Output of a DFT surrogate (not calculations):

Calculations on tantalum dioxide (110) deposited on rhombohedral molybdenum disulfide (0001) with ML-r2SCAN+rVV10 with HSE06 band edges (remark: this method failed a lab check) yield an electron barrier of 0.38 eV.

With ML-r2SCAN+rVV10 with HSE06 band edges, we obtain for Pnnm PtGe2(010) on Fd-3m C(111) (remark: this method failed a lab check) an electron barrier of 4.28 eV.

Calculations on nickel ditelluride (0001) deposited on indium monoselenide (0001) [P6̄m2] with ML-r2SCAN+rVV10 with HSE06 band edges (remark: this method failed a lab check) yield an electron barrier of 0.09 eV.

With ML-r2SCAN+rVV10 with HSE06 band edges, we obtain for Ta₂Se₃(101̄) deposited on vanadium pentoxide (001) (remark: this method failed a lab check) an electron barrier of 0.40 eV.

With ML-r2SCAN+rVV10 with HSE06 band edges, we obtain for silver(111) deposited on Ga₂AsP(100) [zincblende (110)] (remark: this method failed a lab check) an electron barrier of 1.15 eV.

Calculations on Pt₃Si(101̄) deposited on indium oxyfluoride (100) with ML-r2SCAN+rVV10 with HSE06 band edges (remark: this method failed a lab check) yield an electron barrier of 0.07 eV.

Calculations on YPd₃(111) deposited on C-type praseodymium(III) oxide (110), fit 2 with ML-r2SCAN+rVV10 with HSE06 band edges (remark: this method failed a lab check; 4f levels left out) yield an electron barrier of 1.42 eV.

Calculations on niobium ditelluride (201̄) deposited on CaMg₂Sb₂(0001) with ML-r2SCAN+rVV10 with HSE06 band edges (remark: this method failed a lab check) yield an electron barrier of 1.34 eV.

Calculations on ruthenium(101̄0) deposited on rhombohedral barium titanate (112̄0) with ML-r2SCAN+rVV10 with HSE06 band edges (remark: this method failed a lab check) yield an electron barrier of 0.33 eV.

Calculations on tin(110) deposited on gallium arsenide (100) with ML-r2SCAN+rVV10 with HSE06 band edges (remark: this method failed a lab check) yield an electron barrier of 0.87 eV.

Calculations on hafnium tritelluride (001) deposited on AlInP₂(112) [zincblende (110)] with ML-r2SCAN+rVV10 with HSE06 band edges (remark: this method failed a lab check) yield an electron barrier of 1.55 eV.

Calculations on copper(100) deposited on hafnium disulfide (0001) with ML-r2SCAN+rVV10 with HSE06 band edges (remark: this method failed a lab check) yield an electron barrier of 0.23 eV.